Estimates, from a fitted model

ML-estimated energy of formation [eV atom⁻¹]:
Pr₄SiOs₄O₁₆ = -2.45
Sm₃BiS₃O₃ = -2.60
GaSe₃Ge = -0.54
CeP₇ = -0.52
indium thiobromide = -0.90
Al2H4Si2P2O9F2 = -2.47
Bi1.15In0.85Se3 = -0.44
NiMgSi₂O₆ = -2.80
Cd₂O₆ = -0.53
NdLiRb₂F₆ (Fm-3m) = -3.60
Y3NiGe2 = -0.87
Mn₂Pd = -0.28
Pt₂Ba₃ = -0.73
Co₇.₉₅N₅.₀₅ = 0.00
SnNiCs₂S₄ (I-42m) = -0.92
Cs₂O₁₁P₄ = -2.48